A machine-learned model estimated all of the following values to approximate the stated functional; they are not calculations or measurements. Some random noise has been added.

If you need the cumulative binding energy for the dopant-decorated vacancy SMg2V in diamond-cubic Ge (No. 227) (remark: all defects neutral), ML-HSE06 gives 5.1 eV.
The ML-HSE06 result for the total cluster binding energy of a cluster of one As and one S substituted next to a vacancy in diamond cubic silicon (No. 227) (remark: all defects neutral) is 4.88 eV.
We report the ML-HSE06 pairing energy (> 0 is attractive) for neutral pair from neutral constituents for Ag on Si's site next to Sc on Si's site in zinc-blende SiGe (F-43m, an ordered alloy) as 0.5 eV.
Modelling the (Be_Ge + W_Ge) complex in zinc-blende SiGe (F-43m, ordered arrangement of the alloy atoms) with ML-HSE06, one finds that the pair binding energy (neutral pair from neutral constituents, positive means attraction) is 0.4 eV.
The binding energy of the complex for neutral pair from neutral constituents (> 0 is attractive) that ML-HSE06 assigns to Fe on Ge's site next to Sb on Ge's site in diamond-cubic Ge (Fd-3m) is about 1.75 eV.
What does ML-HSE06 give for the binding energy of the added interstitial of platinum at an interstitial site held at a vacancy decorated with two Si on adjacent substitutional sites in Ge (remark: all defects neutral)? 4.6 eV.
